Estimated by a model fitted to DFT

At the surrogate r2SCAN level, vacancy-mediated Cd_Si (V_Si partner) in CoSi2 (Fm-3m) (fluorite-type) shows a hopping barrier for long-range diffusion of 1.94 eV. According to estimated HSE06, the Mo interstitial in charge state +2 in SnO (P4/nmm) (tetragonal) has a migration barrier of 1.07 eV. According to estimated r2SCAN, the -1 state of the Mn_Zn-V_Zn pair in zinc-blende ZnSe has a rate-limiting migration barrier of 1.4 eV. According to ML-r2SCAN, substitutional Sc on the Zr sublattice diffusing with a Zr vacancy in rock-salt ZrN has a migration enthalpy of 3.93 eV. At the ML-r2SCAN level, substitutional Lu on the Ga sublattice diffusing with a Ga vacancy with charge -3 in zinc-blende GaAs shows a rate-limiting migration barrier of 2.28 eV. According to surrogate r2SCAN, Ga in interstitial configuration, q = +1 in fluorite CaF2 has an energy barrier for diffusion (excluding formation) of 1.15 eV. According to ML-estimated r2SCAN, the Si interstitial in charge state +4 in ZnS (zinc-blende) has a rate-limiting migration barrier of 2.08 eV. According to ML-estimated r2SCAN, Ni interstitial carrying total charge 0 in InP (F-43m) (zinc-blende) has a migration barrier of 0.74 eV. According to surrogate r2SCAN, migration of interstitial rhenium in Al2O3 (C2/m) (θ-phase, charge +1) has a kinetic barrier to long-range diffusion of 0.85 eV. At the surrogate HSE06 level, C_O with a neighbouring V_O carrying total charge 0 in Sc2O3 (Ia-3) (bixbyite) shows a migration enthalpy of 1.98 eV. According to ML-estimated r2SCAN, interstitial Ag atoms in charge state +1 in C (Fd-3m) (diamond-cubic) has a rate-limiting migration barrier of 0.73 eV. According to estimated r2SCAN, C substituting Zr and migrating via a Zr vacancy, q = -4 in tetragonal ZrO2 has an energy barrier for diffusion (excluding formation) of 2.85 eV.